Surrogate-model predictions

Crystal; Space group; System; Functional; Result
beta-gallium oxide; #12; interstitial Co neighboring the Ga self-interstitial (Coᵢ–Gaᵢ); ML-HSE06; pair binding energy (Coᵢ⁺ + Gaᵢ⁺ + 2 e⁻ -> (Coᵢ-Gaᵢ)⁰, energy released on pairing) 0.18 eV
baddeleyite-type hafnium oxide; -; Be at the Hf position neighboring interstitial H (Be_Hf–Hᵢ); surrogate HSE06; pair binding energy (Be_Hf²⁻ + Hᵢ⁻ -> (Be_Hf-Hᵢ)³⁻, energy released on pairing) 0.02 eV